Machine-learning estimates, not calculations

ML-HSE06 predicts that an extra, interstitial iron atom beside a strontium atom occupying a beryllium site in bromellite (BeO) has a defect-pair binding energy for Sr_Be(0) + Fe_i(0) → Sr_Be–Fe_i(0) of 0.54 eV.

ML-predicted HSE06 gives Si on Hf's site next to Te on O's site in HfZrO4 (space group Pc) (an ordered alloy) a complex binding energy with E_F at the conduction band's bottom of 0.27 eV.